crystal, space group, functional, remark, result
ErPt2 deposited on SiGe(110), -, ML-r2SCAN with HSE06 band edges, this method failed a lab check; 4f levels left out, hole barrier 0.30 eV
Ni2AlSi3, P-4m2, ML-r2SCAN, -, elastic constant (C33) 256 GPa
FrCs2Ag3Bi2, R-3m, ML-r2SCAN+rVV10, -, hole density of states mass 2.59 m_e
GaNaTe2, I4/mcm, ML-r2SCAN+rVV10, -, elastic constant (C66) 11.2 GPa